Machine-learning estimates, not calculations

surrogate r²SCAN+rVV10 predicts that La(111) on Ta-ended Ta2N(0001) (ε-Fe2N structure) (remark: this method has passed no lab check, and failed one on pairs that react) has an ideal work of separation of 3.21 J/m². surrogate r²SCAN+rVV10 gives P-6m2 TaN(10-10)/I4/mmm MoSi₂(101) an ideal work of separation of 2.28 J/m². surrogate r²SCAN+rVV10 gives P63/mmc MnTe(10-10) on Fm-3m CaS(100) an ideal work of separation of 0.31 J/m². surrogate r²SCAN+rVV10 predicts that Pnma SrIn₂O₄(001)/I4/mmm Bi₂O₂Se(101) has an ideal work of separation of 0.76 J/m². surrogate r²SCAN+rVV10 predicts that P4/mmm TiAl(101)/P2₁ HfZrO₄(10-2) [ferroelectric hafnia (210)] (remark: this method failed a lab check: work of separation) has an ideal work of separation of 2 J/m². surrogate r²SCAN+rVV10 gives Fm-3m Pt(110) on Fdd2 Au2O3(110) (remark: this method failed a lab check: work of separation) an ideal work of separation of 3.33 J/m². surrogate r²SCAN+rVV10 predicts that Fe(110) on TiAl-ended Ti3AlC(111) (antiperovskite structure) (remark: this method has passed no lab check, and failed one on pairs that react) has an ideal work of separation of 4.76 J/m². surrogate r²SCAN+rVV10 gives I4/mmm Pa(110) on F-43m SiGe(110) (remark: this method failed a lab check: work of separation) an ideal work of separation of 2.99 J/m². surrogate r²SCAN+rVV10 predicts that Ir(001) bonded to Si-ended W₅Si₃(110) (remark: this method has passed no lab check, and failed one on pairs that react) has an ideal work of separation of 4.72 J/m². surrogate r²SCAN+rVV10 predicts that I4/mcm Ta2Si(211) on R-3m NaTmS2(10-14) (remark: this method failed a lab check: work of separation) has an ideal work of separation of 1.42 J/m². surrogate r²SCAN+rVV10 gives I4/mmm HfH2(112) on Pnma SrY2O4(001) (remark: this method failed a lab check: work of separation) an ideal work of separation of 1.65 J/m². surrogate r²SCAN+rVV10 predicts that P3₁21 BiPO₄(0001)/R-3m RbLuSe₂(0001) has an ideal work of separation of 0.57 J/m². surrogate r²SCAN+rVV10 gives I4/mcm Ta₂Ni(211)/Pnma NiGe(101) an ideal work of separation of 4.47 J/m². surrogate r²SCAN+rVV10 predicts that Fm-3m Rh(100) on Aem2 Bi2TeO5(100) (remark: this method failed a lab check: work of separation) has an ideal work of separation of 1.41 J/m². surrogate r²SCAN+rVV10 gives Fm-3m NdS(100)/R3m GeTe(11-20) (remark: this method failed a lab check: work of separation) an ideal work of separation of 0.86 J/m². surrogate r²SCAN+rVV10 predicts that P6₃/mmc Ru(0001)/P6₃mc BeO(0001)B (remark: this method failed a lab check: work of separation) has an ideal work of separation of 1.66 J/m².